Source of all values: a machine-learned model estimating the named method's output, not calculations or measurements. Some random noise has been added.

In this work, the association energy (energy released on pairing, with all species neutral) for the nearest-neighbour pair of Y substituting for In and an extra Na atom between lattice sites in InP at the ML-HSE06 level is 0.9 eV.
The ML-HSE06 prediction for the neutral complex binding energy of the first-neighbour pair formed by a vacancy on the Se sublattice and P substituting for Mo in monolayer MoSe2 is 2.6 eV.
Going by ML-HSE06, the binding energy (neutral pair relative to its separate neutral parts, positive if bound) for a complex of a single Mn atom replacing W and one Al atom in an interstitial position at nearest-neighbour separation in bulk 2H-WSe2 should be 2.2 eV.
The predicted binding energy (energy released when two neutral defects form a neutral pair) for the first-neighbour pair formed by the Br-on-Sb substitution and a single O atom replacing Sb in zinc-blende GaSb, using ML-HSE06, is about 1.5 eV.
Method: ML-HSE06; property: neutral-pair binding energy (positive when the pair is more stable than its separate neutral parts); structure: a single Ti interstitial and a single Ti atom replacing In in adjacent positions in the In2O3 lattice; value: about -0.22 eV.
Note that the ML-HSE06 binding energy (drop in energy from two distant neutral defects to one neutral pair) for TiO2 (I41/amd) in which a vacancy left by a missing O atom has captured an extra N atom between lattice sites is 4.6 eV.
The ML-HSE06 prediction for the binding energy (neutral pair relative to its separate neutral parts, positive if bound) of As on the O sublattice and the N-on-O substitution side by side in Cu2O is -0.09 eV.
With the ML-HSE06 functional, the defect binding energy (pair and separate parts all uncharged, positive means bound) for an extra Ta atom between lattice sites adjacent to the F_i defect in hexagonal La2O3 works out to 4.1 eV.
For the neutral complex binding energy for the first-neighbour pair formed by a single C interstitial and the As_O substitutional defect in Cu2O (Pn-3m), the ML-HSE06 value is 0.84 eV.
Using ML-HSE06, we find that the complex binding energy (sum of the two neutral formation energies minus that of the neutral pair) for Ni at an interstitial site paired with a single Pt atom replacing N at nearest-neighbour distance in Si2N2O (Cmc21) is 3.7 eV.
As for cuprite Cu2O in which the V_Cu defect has captured vanadium at an interstitial site, the pair binding strength (energy by which the neutral pair lies below its separate neutral constituents) with ML-HSE06 comes out at about 2.3 eV.
For the neutral-pair binding energy (positive when the pair is more stable than its separate neutral parts) for Pd substituting for C and an extra S atom between lattice sites on neighbouring sites in diamond, the ML-HSE06 value is 3.9 eV.
The defect-defect binding energy obtained with ML-HSE06 for an interstitial Cr atom paired with an interstitial C atom at nearest-neighbour distance in GaAs (remark: all defects neutral) is about 2.63 eV.
